Estimates for ideal, clean interfaces

| Formula | Method | Remark | Interfacial work of separation [J/m²] |
|---|---|---|---|
| CsH (100) (Fm-3m)/InTaO₄ (110) (P2/c) interface | ML-r2SCAN+rVV10 | - | 1.11 |
| P4/mbm Nb3B2(100) on I41md TaP(101) | ML-r2SCAN+rVV10 | - | 4.78 |
| Im-3m Na(110) on P-3m1 SiTe2(0001) | ML-r2SCAN+rVV10 | - | 1.23 |
| PrH₂ (111) (Fm-3m)/Pt (111) (Fm-3m) interface | ML-r2SCAN+rVV10 | - | 3.58 |
| SrMg₂Sb₂ (0001) (P-3m1)/CdS (0001)A (P6₃mc) interface | ML-r2SCAN+rVV10 | - | 0.8 |
| MoB (001) (I4₁/amd)/Ni₂In₃ (01-11) (P-3m1) interface | ML-r2SCAN+rVV10 | - | 2.6 |
| Co₂FeSi (110) (Fm-3m)/Dy₂O₂Te (103) (I4/mmm) interface | ML-r2SCAN+rVV10 | this method failed a lab check: work of separation | 1.66 |
| Cu (111) (Fm-3m)/Ba₂Bi₂O₅ (10-1) (P2₁/c) interface | ML-r2SCAN+rVV10 | this method failed a lab check: work of separation | 0.76 |
| CdCl₂ (0001) (R-3m)/Sm₂O₂Te (101) (I4/mmm) interface | ML-r2SCAN+rVV10 | - | 0.46 |
| Ru₅Si₃ (110) (Pbam)/Ni (111) (Fm-3m) interface | ML-r2SCAN+rVV10 | - | 4.06 |
| Fm-3m Al(100) on I4/mcm KInTe2(110) | ML-r2SCAN+rVV10 | this method failed a lab check: work of separation | 0.67 |
| CoGe (001) (C2/m)/Li₂Se (110) (Fm-3m) interface | ML-r2SCAN+rVV10 | this method failed a lab check: work of separation | 1.26 |
| CdGeAs₂ (100) (I-42d)/LiO (0001) (P6₃/mmc) interface | ML-r2SCAN+rVV10 | - | 0.66 |
| Cu (111) on top of rutile-structured SiO₂ (100) | ML-r2SCAN+rVV10 | this method failed a lab check: a work of adhesion's change between two substrates | 0.41 |
| TiRu (110) (Pm-3m)/BaMg₂Sb₂ (10-11) (P-3m1) interface | ML-r2SCAN+rVV10 | this method failed a lab check: work of separation | 1.64 |
| Ti₅Se₄ (100) (I4/m)/Yb (111) (Fm-3m) interface | ML-r2SCAN+rVV10 | - | 1.31 |